Machine-learning estimates, not calculations

orthorhombic Pd3Te2 (010)/hexagonal Nb2AlC (0001) interface; ML-predicted r2SCAN+rVV10; work of separation 3.62 J/m^2
monoclinic TiS3 (101)/cubic SrO (100) interface; ML-predicted r2SCAN+rVV10; work of separation 0.46 J/m^2
rhombohedral Y2C (0001)/monoclinic ZnV2O6 (001) interface; ML-predicted r2SCAN+rVV10 (remark: this method failed a lab check: work of separation); work of separation 3.07 J/m^2
Sb (0001) on BaF2 (111); ML-predicted r2SCAN+rVV10 (remark: this method failed a lab check: a work of adhesion's change between two substrates); work of separation 0.23 J/m^2
α-Pt2Si (101)/orthorhombic YGe3 (001) interface; ML-predicted r2SCAN+rVV10; work of separation 2.65 J/m^2
I-42m V3S(110) on Immm Nb3B4(001); ML-predicted r2SCAN+rVV10; work of separation 4.88 J/m^2
hexagonal YCu5 (10-10)/tetragonal PaAs2 (001) interface; ML-predicted r2SCAN+rVV10; work of separation 2.03 J/m^2
cubic CuI (110)/cubic Rb2O (111) interface; ML-predicted r2SCAN+rVV10; work of separation 0.32 J/m^2
Pm-3m ScPt(110) on Fm-3m Ag(111); ML-predicted r2SCAN+rVV10; work of separation 2.19 J/m^2
hexagonal Hf (10-11)/CrB-type TaB (010) interface; ML-predicted r2SCAN+rVV10; work of separation 5.14 J/m^2
hexagonal Tc (10-10)/rock-salt HoS (100) interface; ML-predicted r2SCAN+rVV10; work of separation 2.42 J/m^2
Aem2 Ta3S2(010) on Fm-3m LiCl(100); ML-predicted r2SCAN+rVV10 (remark: this method failed a lab check: work of separation); work of separation 0.24 J/m^2
hexagonal SrAg5 (0001)/tetragonal Bi2O2Se (112) interface; ML-predicted r2SCAN+rVV10 (remark: this method failed a lab check: work of separation); work of separation 1.41 J/m^2
Fm-3m Co(100) on I4/m Ti4O5(101); ML-predicted r2SCAN+rVV10; work of separation 4 J/m^2
monoclinic TaSe3 (10-1)/cubic LaTe (100) interface; ML-predicted r2SCAN+rVV10; work of separation 1.12 J/m^2
Be (0001) on V2C (111); ML-predicted r2SCAN+rVV10 (remark: this method has passed no lab check, and failed one on pairs that react); work of separation 3.35 J/m^2